Rough figures, taken from calculations and perturbed at random

| compound | symmetry | case | method | remark | result |
|---|---|---|---|---|---|
| monoclinic HfO₂ | P2₁/c | complex of a N-on-O substitution and a N-on-O substitution | approximate HSE06 | - | (1+/2-) transition level above the valence band 3.08 eV |
| SiC | F4̄3m | interstitial Ca (Caᵢ) diffusion, 3C, q = +2 | approximate HSE06 | - | migration barrier in all three dimensions 1.72 eV |
| hexagonal GaN | - | complex of a Ca-on-Ga substitution and a B-on-Ga substitution | approximate HSE06 | - | pair binding energy (energy released on pairing) for (B_Ga–Ca_Ga)× formed from B_Ga× + Ca_Ga× 0.75 eV |
| HfSiO4 | I41/amd | N on O's site next to a vacancy of O | approximate HSE06 | - | (3+/2+) triple donor level above the valence band 1.21 eV |
| InP | F4̄3m | diffusion of In-site Zr via In vacancies, zinc-blende, q = -2 | approximate r²SCAN | - | migration barrier in all three dimensions 1.4 eV |
| YOF | R-3m | Hf migration by the vacancy mechanism, rhombohedral, on Y's site, paired with a vacancy of Y, charge -2 | approximate r²SCAN | - | migration barrier in the (0 0 1) plane 3 eV |
| bixbyite In₂O₃ | Ia3̄ | complex of interstitial O and a W-on-In substitution | approximate HSE06 | - | pair binding energy (energy released on pairing) for (W_In–Oᵢ)••• formed from W_In••• + Oᵢ× 0.24 eV |
| Al₂O₃ | R3̄c | interstitial Ru (Ruᵢ) diffusion, corundum, q = +2 | approximate r²SCAN | At the highest saddle the closed shell isn't the lowest electronic state | migration energy along [0 0 1] 4.65 eV |
| Si | Fd3̄m | interstitial Cu (Cuᵢ) diffusion, diamond-cubic, q = 0, unpaired electrons: 1 | approximate r²SCAN | At the lowest form or the saddle a carrier is only weakly bound, and spreads over much of the supercell | migration barrier in all three dimensions 0.04 eV |
| zinc-blende GaSb | F-43m | Te on Sb's site next to Zn on Ga's site | approximate HSE06 | - | pair binding energy (energy released on pairing) for (Te_Sb–Zn_Ga)× formed from Te_Sb• + Zn_Ga′ 0.68 eV |
| w-AlN | - | complex of a N vacancy and a Zr-on-Al substitution | approximate HSE06 | - | pair binding energy (energy released on pairing) for (Zr_Al–V_N)′′ formed from Zr_Al′ + V_N′ 3.34 eV |
| ZrSiO₄ | I4₁/amd | interstitial W (Wᵢ) diffusion, zircon-type, q = +6 | approximate r²SCAN | - | migration energy along [0 0 1] 1.3 eV |
| α-quartz SiO2 | P3221 | vacancy of Si next to interstitial Li | approximate HSE06 | the host may rearrange around v_Si–Li_i(0); the host may rearrange around v_Si–Li_i(-1) | (0/1-) acceptor level below the conduction band 4.42 eV |
| β-Si₃N₄ | - | complex of H in an interstitial position and a N vacancy | approximate HSE06 | the host may rearrange around v_N–H_i(0) | pair binding energy (energy released on pairing) for (V_N–Hᵢ)× formed from V_N′ + Hᵢ• 2.39 eV |
| SnO | P4/nmm | interstitial As (Asᵢ) diffusion, tetragonal, q = -1 | approximate r²SCAN | - | migration barrier in the (0 0 1) plane 1.04 eV |
| ordered Hf₀.₅Zr₀.₅O₂ | Pc | complex of an Y-on-Zr substitution and a Sc-on-Hf substitution, atomically ordered alloy | approximate HSE06 | - | pair binding energy (energy released on pairing) for (Sc_Hf–Y_Zr)′′ formed from Sc_Hf′ + Y_Zr′ -0.06 eV |
| β-Ga2O3 | C2/m | C on O's site next to Zn on Ga's site | approximate HSE06 | the host may rearrange around C_O–Zn_Ga(+5); C_O–Zn_Ga(+5) may not be converged | pair binding energy (energy released on pairing) for (C_O–Zn_Ga)••••• formed from C_O•••• + Zn_Ga• 3.96 eV |
| diamond-cubic Ge | Fd-3m | Bi on Ge's site next to a vacancy of Ge | approximate HSE06 | - | pair binding energy (energy released on pairing) for (Bi_Ge–V_Ge)′′′ formed from Bi_Ge• + V_Ge′′′′ 1.98 eV |
| GeO₂ | P4₂/mnm | interstitial Ag (Agᵢ) diffusion, rutile, q = +2, unpaired electrons: 1 | approximate r²SCAN | - | migration energy along [0 0 1] 0.93 eV |
| zinc-blende GaAs | - | complex of an As vacancy and a N-on-As substitution | approximate HSE06 | N_As–v_As can rearrange into a lower defect; v_As can rearrange into a lower defect | pair binding energy (energy released on pairing) for (N_As–V_As)• formed from N_As× + V_As• 0.15 eV |
| cuprite (Cu₂O) | - | complex of a Cu vacancy and a Mg-on-Cu substitution | approximate HSE06 | the host may rearrange around v_Cu(0) | pair binding energy (energy released on pairing) for Fermi energy at the valence band edge 2.24 eV |